Estimates, from a fitted model

# ML-estimated bulk modulus [GPa]; ML-estimated enthalpy of formation [eV/atom]; ML-estimated volume per atom [Å³/atom]
Cu9Te4: 70, -0.14, 18.1
ZnBr2O6: 21, -0.36, 14.8
RhB2: 260, -0.26, 8.9
Gd0.7Zr0.3O4: 80, -2.1, 14.0
Ho2Ga4O9: 180, -2.9, 11.4
GdHPd: 90, -0.77, 15.5
Mn2Te3Se: 38, -0.46, 26
Fddd Sr0.1Ca0.9Te6: 25, -0.46, 34
FeGe0.98Si0.02: 140, -0.12, 13.0
ordered Sc2Te1.5S1.5: 51, -1.8, 25
LuAlAu2: 120, -0.78, 18.4
SrSb2: 33, -0.70, 31
As0.61P0.39 (Cmce, no. 64): 30, -0.02, 21
HAlGeO4: 120, -2.3, 9.7
VCo: 200, -0.18, 12.2
GaCoO2: 190, -1.7, 10.4